At the ML-r2SCAN+rVV10 level, a rock-salt ThSe(100)/Ca3P14(010) (P21/c) stack (remark: this method failed a lab check) shows a work of separation per unit area of 1.1 J m⁻². At the ML-r2SCAN+rVV10 level, a TiSi2(111) (Fddd)/tetragonal YPO4(110) stack, coincidence cell 2 (remark: this method failed a lab check) shows a work of separation per unit area of 0.6 J m⁻². According to ML-r2SCAN+rVV10, a TiO2(110) (P42/mnm)/bcc Na(110) stack, coincidence cell 2 (remark: this method failed a lab check) has a work of separation per unit area of 1.5 J m⁻². According to ML-r2SCAN+rVV10, a cubic Ba2MgWO6(100)/rock-salt NaI(110) stack (remark: this method failed a lab check) has a work of separation per unit area of 0.6 J m⁻².